ML-r2SCAN+rVV10 with HSE06 band edges gives monolayer GeS/Ta2Se (remark: this method failed a lab check) an electron barrier of 0.81 eV.
ML-DFT-r2SCAN predicts that KCsFrSi2B11P2 (P31m, No. 157) has a bulk modulus of 71 GPa.
ML-DFT-r2SCAN gives amorphous SiO2/HfO2 with an oxide layer of 75% Mo and 25% Pr (remark: a learned potential made the glass; this method failed a lab check; the HfO2 is largely crystalline) a threshold shift of -0.357 V.
ML-DFT-r2SCAN gives CsLiSeO3·2H2O (Cm, No. 8) (absolute temperature 300 K) an isotopically pure lattice thermal conductivity of 1.01 W/(m K).
ML-r2SCANh gives BaFeO4 (Pnma) an electronic permittivity of 3.60.
ML-r2SCAN+rVV10 with HSE06 band edges predicts that the tetragonal Ga2AsP (100) [zincblende (110)]/tetragonal Ba2PbO4 (001) heterojunction has a valence offset (film less substrate) of 2.04 eV.
ML-r2SCAN+rVV10 gives AgTeS2O8 (C2/m, No. 12) a mean electron mass of 5.4 electron masses.
ML-HSE06 + spin-orbit coupling predicts that an In0.375Al0.625As/In0.25Al0.5625Ga0.1875As0.4375Sb0.5625 heterostructure, (110) orientation, at the in-plane lattice constant of GaAs (remark: this method failed a lab check) has an electron barrier from the first layer into the second of -0.06 eV.
an ML model of a dielectric-dependent hybrid + spin-orbit coupling gives PbTiO3/KTa0.75Nb0.25O3 on LSAT(001) (remark: this method failed a lab check) a hole barrier from the first layer into the second of 1.42 eV.
ML-r2SCAN+rVV10 gives CsSmGe4Te4As2Se3 (P-1) a bulk modulus of 19.7 GPa.
ML-DFT-HSE06 gives Nb8Co8NiSr15O48 (P1, No. 1) a predicted band gap of 3.00 eV.
ML-DFT-HSE06 gives Ga4CaSrO8 (Imm2, No. 44) an electronic permittivity of 3.11.
ML-r2SCAN+rVV10 with HSE06 band edges predicts that a W-on-S antisite defect in WKRbS4 (P21/m, No. 11) (growth conditions giving the lowest defect formation energy) (remark: further charges may be stable) has a formation energy with Fermi level in mid gap of 5.30 eV.
ML-r2SCAN+rVV10 predicts that C15H13N3O4 (P21, No. 4) has a mean electron mass of 9.6 electron masses.
ML-DFT-HSE06 gives Si incorporated on the Al sublattice in Al2CaBa2P4 (C2/m, No. 12) (remark: further charges may be stable) a transition level above valence band (+1/0) of 1.00 eV.
ML-r2SCAN+rVV10 with HSE06 band edges predicts that a vacancy on the Zn sublattice in ZnKP (P63/mmc, No. 194) (remark: further charges may be stable) has a transition level above valence band (0/-1) of 0.33 eV.
ML-DFT-r2SCAN gives CuMgSiO4 (Cmcm, No. 63) (temperature: 300) a mean lattice thermal conductivity with one isotope of each element at 300 K by the Boltzmann equation in r2SCAN of 11.5 W/(m K).
ML-r2SCAN+rVV10 predicts that a hexagonal SrAg5 (0001)/monoclinic Hf2Te (100) stack (remark: this method failed a lab check) has a work of separation of 1.59 J/m².
ML-DFT-r2SCAN predicts that SnAgSmNd2S7 (P-1, No. 2) has a static permittivity of 18.8.
ML-DFT-r2SCAN gives amorphous SiO2/HfO2 with a mixed-oxide dipole layer (75% Ag, 25% Tc) (remark: a learned potential made the glass; this method failed a lab check; the HfO2 is largely crystalline) a threshold shift of -0.767 V.
ML-r2SCAN+rVV10 gives AlIn2Ga3Ag6Se12 (P21) (at 300 K) an isotopically pure lattice thermal conductivity of 0.41 W/(m K).
ML-r2SCAN+rVV10 gives BaNb2O11P2 (R-3m, No. 166) a predicted band gap of 2.68 eV.
ML-DFT-r2SCAN gives the (0 0 1) surface of InPd5Mg2 (Pbam, No. 55) a work function of 4.32 eV.
ML-r2SCAN+U gives Cr2YbK2CsO8 (Pm, No. 6) (remark: without LO-TO splitting) a top optical phonon of 922 cm⁻¹.